# Predictions of a model fitted to DFT for real and hypothetical materials (not first-principles results)

Crystal & Symmetry & System & Functional & Enthalpy of solution from the pure element [eV] \\
\hline
Co & Fm-3m & dilute Pd solute & ML-r²SCAN & 0.49 \\